Estimated by a model fitted to DFT

Co(0001) deposited on niobium monoxide-type NbO(110) / ML-r2SCAN+rVV10 (remark: this method has passed no lab check, and failed one on pairs that react) / interface separation energy 3.3 J/m^2
film of TiB2(10-11) (P6/mmm) on CdZnTe2(001) (P-4m2) [zincblende (100)] / ML-r2SCAN+rVV10 (remark: this method failed a lab check: work of separation) / work of separation per unit area 1 J/m^2
film of TaIrTe4(001) (Pmn2_1) on K(111) (Im-3m) / ML-r2SCAN+rVV10 / work of separation per unit area 0.8 J/m^2
film of RuAl(110) (Pm-3m) on ZrTe(10-10) (P-6m2) / ML-r2SCAN+rVV10 / work of separation per unit area 1.5 J/m^2
Al(111) deposited on Sr-ended orthorhombic perovskite-type SrZrO3(010) / ML-r2SCAN+rVV10 (remark: this method failed a lab check: a work of adhesion's change between two substrates) / interface separation energy 1.1 J/m^2
film of PbF2(110) (Fm-3m) on CrN(100) (Fm-3m) / ML-r2SCAN+rVV10 / work of separation per unit area 1 J/m^2
P63/mmc Hf(0001) on P63/mmc MoTe2(0001) / ML-r2SCAN+rVV10 (remark: this method failed a lab check: work of separation) / work of separation per unit area 1.6 J/m^2
film of Pd7Se4(010) (P2_12_12) on TiGa3(001) (I4/mmm) / ML-r2SCAN+rVV10 / work of separation per unit area 2.7 J/m^2
film of Gd2BiO2(103) (I4/mmm) on NbAs(103) (I4_1md) / ML-r2SCAN+rVV10 / work of separation per unit area 1.2 J/m^2
Au(001) on Y-ended YB2(0001) (aluminium diboride structure) / ML-r2SCAN+rVV10 (remark: this method has passed no lab check, and failed one on pairs that react) / interface separation energy 3.5 J/m^2
film of FeB(110) (Pnma) on BeTe(100) (F-43m) / ML-r2SCAN+rVV10 (remark: this method failed a lab check: work of separation) / work of separation per unit area 1.4 J/m^2
film of LaCu2(0001) (P6/mmm) on YPt2(110) (Fd-3m) / ML-r2SCAN+rVV10 / work of separation per unit area 3.2 J/m^2
film of TiSe(10-10) (P6_3/mmc) on Zr3O(0001) (R-3c) / ML-r2SCAN+rVV10 / work of separation per unit area 2.5 J/m^2
film of Fe(110) (Im-3m) on InP(111)A (F-43m) / ML-r2SCAN+rVV10 (remark: this method failed a lab check: work of separation) / work of separation per unit area 2.7 J/m^2
film of YGe3(010) (Cmcm) on RbHgF3(100) (Pm-3m) / ML-r2SCAN+rVV10 (remark: this method failed a lab check: work of separation) / work of separation per unit area 4.6 J/m^2
I41/amd Mo2N(100) on P-6m2 NbN(10-10) / ML-r2SCAN+rVV10 / work of separation per unit area 4.1 J/m^2